Sc3Fe7Cu2 [R-3m] was studied in ML-r²SCAN, where its Drude plasma energy ħΩ_p equals 3.16 eV. Within ML-r²SCAN+U, FeAuO2 [P63/mmc] is found to have an electron effective mass m* of 1.61 m_0. The (111) facet of Fe12Co9Ge2C6 [Fm-3m] was studied in ML-r²SCAN, where its r²SCAN adsorption energy of N equals -0.85 eV. Within ML-r²SCAN, PrHf2F11 [Ibam] is found to have an electron effective mass m* of 2.46 m_0. ScCuGa5 [P4/mmm] was studied in ML-r²SCAN, where its resistivity ρ at 300 K equals 18.4 μΩ cm. Within ML-GGA-PBEsol, the (001) facet of Zr3CaN2 [Amm2] is found to have a γ_surf of 1.14 J m-2. Within ML-r²SCAN+rVV10, the (110) facet of ThPbSb [Pbcm] is found to have a vacuum work function of 4.00 eV. AgSc/a-ZrO2 was studied in ML-r²SCAN (remark: a learned potential made the glass), where its rigid work of separation equals 3.80 J m-2. Within ML-r²SCAN with hybrid band edges, amorphous Ge0.6Sm0.4O1.8 on GaN (remark: a learned potential made the glass; this method failed a lab check; 4f levels left out) is found to have a conduction band discontinuity ΔE_c (positive if higher in the insulator) of 1.31 eV. The (11-1) surface of LiInTeS [Cc] (from the bulk band edges) was studied in ML-r²SCAN+rVV10, where its valence band maximum below the vacuum level equals 5.99 eV. LiSbO2 [Pbcn] was studied in ML-r²SCAN, where its static ε_r equals 10.4. Within ML-r²SCAN, Sb3Y/a-HfO2, interfacial oxygen 2 nm⁻² (remark: a learned potential made the glass) is found to have a rigid work of separation of 2.47 J m-2. FeAl7Nb8O32 [Pm] was studied in ML-r²SCAN, where its shear modulus equals 87 GPa. Within ML-r²SCAN+rVV10, melt-quenched amorphous Hf0.6Si0.24Sr0.16O1.84 (remark: a learned potential made the glass) is found to have a Young modulus of 104 GPa. the Zr5Ge3/H-terminated diamond(110) metal-semiconductor junction was studied in ML-r²SCAN, where its interface energy equals 0.79 J m-2. Within ML-r²SCAN, quasi-harmonic to first order, Sc4TlAg6Te9 [P4_2/nnm] is found to have a direction-averaged linear expansion coefficient α_L(300 K) computed with the r2SCAN functional of 18.4 ppm/K. Within ML-r²SCAN+rVV10, FrCrP2S7 [C2] (temperature: 300) is found to have an isotropic average of the lattice thermal conductivity tensor at 300 K without isotopic disorder (phonon Boltzmann equation, r2SCAN meta-GGA) of 0.86 W m-1 K-1. Within ML-r²SCAN+rVV10, Cs3K9B24O40Br4 [Cm] is found to have an estimated band gap of 5.00 eV. Within an ML model of a dielectric-dependent hybrid + spin-orbit coupling, the interface of Ca0.5Pb0.5Zr0.5Hf0.5O3 with La0.5Bi0.5ScO3, coherently strained to (001)-oriented SrTiO3 (remark: this method failed a lab check) is found to have a valence band discontinuity ΔE_v (positive if higher in the first layer) of 0.20 eV. Within ML-HSE, Ac2NiMnO6 [C2/m] is found to have a clamped-ion dielectric permittivity ε(∞) of 5.71. MoSSe monolayer (S side down) supported on Ca2N was studied in ML-r²SCAN+rVV10 with HSE06 band edges (remark: this method failed a lab check), where its Φ_Bn equals 0.42 eV. the interface of In0.375Ga0.625As0.375P0.625 with InAlAs (In content 12.5%), coherently strained to (001)-oriented GaAs was studied in ML-HSE06 + spin-orbit coupling (remark: this method failed a lab check), where its conduction band discontinuity ΔE_c (positive if higher in the second layer) equals 0.14 eV. In16PoTe7S8 [P1] was studied in ML-r²SCAN+rVV10, where its m_h* equals 1.13 m_0. Within ML-r²SCAN, Sc2FeIr2 [Immm] is found to have a Drude plasma energy ħΩ_p of 3.39 eV. Within ML-r²SCAN, the (100) facet of Cu3Ga4Hg [P-4n2] is found to have a γ_surf of 0.76 J m-2. Within ML-r²SCANh, Sr3ZnGe2O8 [P-3m1] is found to have a formation enthalpy of -2.47 eV per atom. Within ML-r²SCAN, Sr6Zn2Sn [Immm] is found to have a formation enthalpy of -0.28 eV per atom. Within ML-r²SCAN+rVV10, Hf(0001) on ZnTiO3(10−14) (remark: this method failed a lab check) is found to have an interfacial work of separation of 3.13 J m-2. Within ML-r²SCAN, the (001) facet of LaNbO4 (lanthanum niobate) [I4_1/amd] is found to have a valence band maximum below the vacuum level of 7.30 eV. Ca3PtAg2 [Cmmm] was studied in ML-r²SCAN, where its estimated band gap equals 0.00 eV. Within ML-r²SCAN+rVV10, melt-quenched amorphous P0.6Sn0.31Ge0.09O2.3 (remark: a learned potential made the glass) is found to have a Young modulus of 63 GPa. Pb(111) on YF3(010) was studied in ML-r²SCAN+rVV10 with HSE06 band edges, where its Φ_Bn equals 3.42 eV.